Source of all values: a machine-learned model estimating the named method's output, not calculations or measurements. Some random noise has been added.

Entry for a film of Rh(111) on Ti-ended 312 MAX-type Ti3SiC2(0001) with an amount of Cl equivalent to 0.89 ML at the interface (remark: not checked against measurements): ML-r2SCAN interfacial work of separation = 0.8 J/m2.
If you need the total binding energy (neutral cluster relative to all its separate neutral parts, positive if bound) for a vacancy with one Ga and three Si on neighbouring lattice sites in Ge (Fd-3m), ML-HSE06 gives 0.9 eV.
ML-r2SCAN | Be on a host lattice site at the boundary between Si(111) and a film of PtIn2 (remark: an idealized interface) | dopant segregation energy (positive if the dopant prefers the semiconductor interior to every interface site) | -1.8 eV
Our ML-HSE06 estimate of the binding energy (separated minus paired, all defects neutral) for the V_O defect in the first coordination shell of the Ge_Al substitutional defect in α-Al2O3 is 2.40 eV.
